Estimates, from a fitted model

For each compound: ML-estimated C11 [GPa]; ML-estimated formation energy [eV/atom]; ML-estimated volume per atom V₀ [Å³]; ML-estimated Debye temperature [kelvins]
N1.98Al0.02 | 4.10 0.14 20 100
K5I2Cl11 | 17.8 -1.39 30 160
Ba3CoO9P2 | 141 -2.94 14.3 370
SrCaBrF3 | 110 -3.79 17.5 320
Al0.8Co6.32Nb0.044W0.836 | 276 -0.09 11.6 450
RbAlSe2 | 33.9 -1.37 31 160
Zn2Sb2O7 | 282 -1.69 11.4 490
Hf5P3 | 282 -1.24 17.8 300